Surrogate-model predictions

According to estimated r2SCAN+rVV10, YB2(10-10) (P6/mmm) covered by DyH2(110) (Fm-3m) has a work of separation of 2.9 J/m².